A fitted model's guesses:

According to ML-r2SCAN, a neutral Al vacancy in Li3CuAl4Si8O24 (space group P2) (Al-rich) has an E<sub>f</sub> of 5.70 eV.
At the ML-r2SCAN+U level, Na3InMn3O3(AsO4)3 (space group P63/m) shows an electron effective mass m* of 2.46 m_e.
According to ML-r2SCAN+U, monoclinic lead titanium oxide (Pb<sub>2</sub>Ti<sub>5</sub>O<sub>12</sub>) (space group P2<sub>1</sub>/m) has an estimated band-gap energy of 2.77 eV.
According to ML-r2SCAN+rVV10 with HSE06 band edges, Fm-3m Rh(111) on P-3m1 CaMg2As2(0001) (remark: this method failed a lab check) has a φ<sub>Bn</sub> of 0.72 eV.
According to ML-r2SCAN, the interface between AuZn and F-terminated diamond(111) has an interface energy of -4.93 J/m2.
At the ML-r2SCAN+rVV10 level, the (1 0 7) facet of tetragonal potassium magnesium silver telluride (KMgAg<sub>2</sub>Te<sub>4</sub>) (space group I4mm) shows a surface energy per unit area of 0.42 J/m2.
According to ML-r2SCAN, orthorhombic niobium cobalt boride (NbCoB) (space group Pnma) has a ΔE<sub>f</sub> of -0.56 eV/atom.
According to ML-HSE06+SOC, the InAlAs (In content 50%)/AlSb interface on a (001) In<sub>0.5</sub>Al<sub>0.5</sub>Sb substrate (remark: this method failed a lab check) has a ΔE<sub>c</sub> (AlSb relative to In<sub>0.5</sub>Al<sub>0.5</sub>As) of 0.90 eV.
At the ML-r2SCAN+rVV10 level, rhombohedral AlCdSbS (space group R3m) shows a ΔE<sub>f</sub> of -0.56 eV/atom.
At the ML model of a dielectric-dependent hybrid+SOC level, PbZr0.25Ti0.75O3/BiAl0.25Y0.75O3 on PrScO3(001) (remark: this method failed a lab check) shows a ΔE<sub>v</sub> (PbZr<sub>0.25</sub>Ti<sub>0.75</sub>O<sub>3</sub> relative to BiAl<sub>0.25</sub>Y<sub>0.75</sub>O<sub>3</sub>) of -0.06 eV.
At the ML-r2SCAN+rVV10 level, monoclinic hafnium tin sulfide (HfSnS<sub>4</sub>) (space group P2/c) shows a G of 22.9 GPa.
According to ML-r2SCAN, the (21-31) facet of rhombohedral aluminum molybdenum oxide (AlMoO<sub>3</sub>) (space group R3c) has a VBM depth below vacuum of 4.59 eV.